Machine-learning estimates, not calculations

compound & space group & case & functional & remark & result \\
\hline
α-Al2O3 & - & H atom at an interstitial site beside Y replacing an Al atom & ML-HSE06 & - & binding energy (positive if they attract) (Fermi level at mid-gap) 0.31 eV \\
monoclinic HfO2 & - & Be at an interstitial site with Ca on the Hf sublattice as its nearest neighbour & surrogate HSE06 & - & neutral binding energy 7.71 eV \\
zinc-blende GaAs & - & Ti at a Ga site paired with Zn replacing a Ga atom & ML-estimated HSE06 & shallow levels aren't counted & location of ε(0/-1) above the valence band edge 0.97 eV \\
Ag & - & vacancy-mediated F_Ag (V_Ag partner), fcc & ML-r2SCAN & - & migration energy 0.45 eV \\
hafnon, HfSiO4 & - & substitutional K on the Hf sublattice paired with Mo at a Hf site & ML-HSE06 & - & binding energy (positive if they attract) (K_Hf(-3) + Mo_Hf(+2) → K_Hf–Mo_Hf(-1)) 2.16 eV \\
silicon & - & Sb on Si's site next to interstitial Fe & surrogate HSE06 & shallow levels aren't counted & location of ε(+2/+1) above the valence band edge 0.34 eV \\
zinc-blende ZnTe & - & Mn_int with charge +1 & ML-estimated r2SCAN & - & long-range migration barrier 0.32 eV \\
HfZrO4 & Pc & Al substituting for Hf as a nearest neighbour of Mn at a site normally held by Hf, an ordered alloy & ML-estimated HSE06 & shallow levels aren't counted & transition level below conduction band (-1/-2) 3.48 eV \\